Rough figures, taken from calculations and perturbed at random

At the approximate HSE06 level, the first-neighbour pair formed by the H_i defect and Nb substituting for Zr in m-ZrO2 shows a charge-conserving binding energy for Nb_Zr(0) + H_i(-1) → Nb_Zr–H_i(-1) of 0.42 eV.
According to approximate HSE06, La on Al's site next to interstitial Cu in α-Al2O3 (space group R-3c) has a binding energy (positive if they attract) (La_Al(0) + Cu_i(+3) → La_Al–Cu_i(+3)) of 0.22 eV.
At the approximate HSE06 level, a complex of a vacancy left by a missing N atom and substitutional Ga on the Al site at nearest-neighbour separation in wurtzite AlN (space group P63mc) shows a fixed-charge binding energy (q = -1) of 1.57 eV.
At the approximate HSE06 hybrid DFT level, the complex formed by a vanadium-for-Si substitution and a Ga-for-Si substitution in 4H-SiC (space group P63mc, #186) shows a binding energy (positive means attraction) for Ga_Si⁻ + vanadium_Si⁰ ⇌ (Ga_Si–vanadium_Si)⁻ of -0.07 eV.